Surrogate-model predictions

monoclinic HfO2, first-neighbour pair formed by a single Si atom replacing O and B occupying one Hf site
functional: ML-estimated HSE06
fixed-charge binding energy (q = -2): 2.13 eV

zinc-blende ZnS (F-43m), first-neighbour pair formed by a single Cl atom replacing S and the Cu_i defect
functional: estimated HSE06
remark: shallow levels aren't counted
depth of the +2/0 level below the CBM: 1.05 eV

TiO2, Fe interstitial with charge +2, rutile
functional: estimated r2SCAN
energy barrier for diffusion (excluding formation): 1.32 eV

monoclinic ZrO2, Zn on Zr's site next to interstitial Ni
functional: ML-estimated HSE06
binding energy (positive if they attract) (between neutral defects): 4.83 eV

zinc-blende InP, Zn occupying one In site and substitutional Ba on the In site on neighbouring sites
functional: estimated HSE06
binding energy (positive if they attract) (Ba_In(+1) + Zn_In(-1) → Ba_In–Zn_In(0)): 0.65 eV

4H-SiC, Se at a site normally held by Si and an interstitial Fe atom on neighbouring sites
functional: ML-predicted HSE06
remark: shallow levels aren't counted
transition level above valence band (+2/+1): 1.69 eV

diamond cubic Si (Fd-3m), nitrogen substituting for silicon next to a Co_i interstitial
functional: surrogate HSE06
binding energy for E_F pinned at the conduction band's bottom: 1.52 eV

wurtzite GaN, complex of a K_i interstitial and a nitrogen interstitial
functional: surrogate HSE06
remark: shallow levels aren't counted
energy of the +1/0 transition above the valence band top: 1.85 eV